Surrogate-model predictions for real and hypothetical materials (not first-principles results).

Calculations on CsTlCl₃ (cesium thallium trichloride) in #156 with ML-r2SCAN+rVV10 yield a m_e* of 0.54 m_e.
Calculations on Sr₃NpPPb₃Br₂₂ in #107 with ML-r2SCAN+rVV10 yield a m_e* of 15.3 m_e.
With ML-r2SCAN+rVV10, we obtain for In₂ScCsCl₆ in #148 a m_e* of 4.0 m_e.
With ML-DFT-r2SCAN, we obtain for HgCs₂Po in #225 a m_e* of 0.39 m_e.
Calculations on Sc₄Se₃I₂Br₂O in #2 with ML-DFT-r2SCAN yield a m_e* of 2.03 m_e.
Calculations on In₂MgSiN₄ in #121 with ML-DFT-r2SCAN yield a m_e* of 0.225 m_e.
With ML-r2SCAN+rVV10, we obtain for MoPtO₅ in #166 a m_e* of 0.87 m_e.
Calculations on MnSr₂CsCl₈ in #2 with ML-r2SCAN+U+rVV10 yield a m_e* of 12.3 m_e.
With ML-r2SCAN+rVV10, we obtain for H₁₂C₁₄N₃O₇ in #2 a m_e* of 8.8 m_e.
With ML-DFT-r2SCAN, we obtain for Mg₇Cu₁₇O₂₄ in #25 a m_e* of 3.7 m_e.
Calculations on FeMn₂₁LiSiO₄₄ in #1 with ML-r2SCAN+U yield a m_e* of 4.1 m_e.
Calculations on Mg₂Li₂O₃ in #165 with ML-DFT-r2SCAN yield a m_e* of 0.47 m_e.
Calculations on Cd₂Be₂Mg₂SeS₅ in #147 with ML-r2SCAN+rVV10 yield a m_e* of 0.30 m_e.
With ML-r2SCAN+rVV10, we obtain for Fe₂MnCa₃O₈ in #4 a m_e* of 2.9 m_e.
With ML-r2SCAN+U, we obtain for MnMgO₂ in #227 a m_e* of 0.35 m_e.
With ML-r2SCAN+rVV10, we obtain for PtAg₃Zr₂Rb₂KS₉ in #11 a m_e* of 1.05 m_e.
With ML-DFT-r2SCAN, we obtain for LiKSi₁₀O₂₁ in #13 a m_e* of 0.56 m_e.
With ML-r2SCAN+rVV10, we obtain for C₁₁H₁₅N₅S in #2 a m_e* of 5.8 m_e.
Calculations on MoTiSe₃F in #156 with ML-r2SCAN+rVV10 yield a m_e* of 1.31 m_e.
Calculations on SnSrF₄ in #38 with ML-DFT-r2SCAN yield a m_e* of 0.71 m_e.
With ML-r2SCAN+U+rVV10, we obtain for W₂V₂Bi₄O₁₇ in #1 a m_e* of 3.2 m_e.
With ML-r2SCAN+rVV10, we obtain for Tl₃FrCl₄ in #65 a m_e* of 0.44 m_e.
Calculations on PaRbSe₂S in #5 with ML-r2SCAN+rVV10 yield a m_e* of 11.5 m_e.
Calculations on Bi₂MgYbCs₂ in #115 with ML-r2SCAN+rVV10 yield a m_e* of 0.35 m_e.